# Learned estimates of DFT results for real and hypothetical materials

- SrTiGe3O9 [P-3], (01-11) surface: ML-r²SCAN ionization energy 7.28 eV
- melt-quenched amorphous Si0.34Sr0.25Sc0.24Y0.17O1.54: an ML model of a learned potential density 3.81 g/cm³
- Ba4N4Ru [P-1]: ML-r²SCAN energy of formation -0.62 eV/atom
- Pd, silicon dissolved at low concentration: ML-r²SCAN heat of solution from its element -1.83 eV
- MnO4Sc2 [Fd-3m]: ML-r²SCAN predicted band gap 2.79 eV
- SiO2/HfO2 (amorphous, oxide dipole layer with B/Sc = 50/50): ML-r²SCAN (remark: a learned potential made the glass; this method failed a lab check; the HfO2 is largely crystalline) threshold shift -0.173 V
- Ge2NdRu2 [R-3m]: ML-GGA-PBEsol shear modulus 58 GPa
- amorphous Ti0.9Zr0.1O1.71N0.19 on monolayer MoSe2: ML-r2SCAN with hybrid band edges (remark: a learned potential made the glass; this method failed a lab check) electron barrier 0.03 eV
- AgAlHg2Te4 [Pmn2_1], point defect Li(Hg): an ML model of the study of a defect (r2SCAN, against HSE06's band edges) (remark: further charges may be stable) defect's formation energy in mid-gap, under the growth that favours it 0.15 eV
- amorphous In80Ge20 oxide: ML-r2SCAN with HSE06's shift (remark: a learned potential made the glass; this method failed a lab check) predicted Tauc gap 2.26 eV
- CsHoSSe [Pca2_1]: ML-r²SCAN static permittivity 11.6
- BeZnGe₂As₄ [No. 82], Ge-site Ce, at the allowed chemical potentials that minimize its formation energy: ML-r2SCAN+rVV10 with HSE06 band edges (remark: further charges may be stable) formation energy with Fermi level in mid gap 2.64 eV